crystal, space group, functional, remark, result
NaAgZnH4, "Cmcm, #63", ML-r2SCAN meta-GGA, -, effective hole mass 0.7 m_e
CsLaCdSe3, "Cmcm, #63", ML-r2SCAN+rVV10, -, electron effective mass 0.4 m_e
Y2OsMg, "Fm-3m, #225", ML-DFT (PBEsol), -, bulk modulus B 83 GPa
ZrTi5C3, "I-4, #82", ML-r2SCAN meta-GGA, -, intraband plasma frequency 2.7 eV
Be2NbN3, "P42/mnm, #136", ML-r2SCAN meta-GGA, -, shear modulus of elasticity 76 GPa
amorphous Al62Si25Hf13 oxide, -, ML-r2SCAN with HSE06's shift, a learned potential made the glass; this method failed a lab check, estimated Tauc optical gap 6.1 eV
PtCoO2 on BeTe(001), -, ML-r2SCAN with HSE06 band edges, this method failed a lab check, n-type Schottky barrier 2.3 eV
ErH2 on top of Ge(110), -, ML-r2SCAN with HSE06 band edges, this method failed a lab check; 4f levels left out, n-type Schottky barrier 0.5 eV
CaSnO3/PbTi0.25Ge0.75O3 on SrTiO3(001), -, an ML model of a dielectric-dependent hybrid + SOC, this method failed a lab check, ΔEc (PbTi0.25Ge0.75O3 relative to CaSnO3) -0.8 eV
LiTaS2, "P2/c, #13", ML-HSE06 hybrid DFT, -, estimated energy gap 0.8 eV
Li7P3S11, "P-1, #2", ML-r2SCAN meta-GGA, -, shear modulus of elasticity 11 GPa
Sr4Hf4AgTe2S5, "Ima2, #46", ML-r2SCAN+rVV10, -, intraband plasma frequency 2.1 eV